Calculated results with some random noise added

compound  case  functional  result
diamond (C)  substitutional magnesium impurity adjacent to a substitutional phosphorus impurity  approximate HSE06 hybrid DFT  transition level above valence band (+1/0) 3.22 eV
monoclinic ZrO2  nitrogen on the oxygen site adjacent to titanium on the zirconium site  approximate HSE06 hybrid DFT  transition level above valence band (+2/-1) 1.88 eV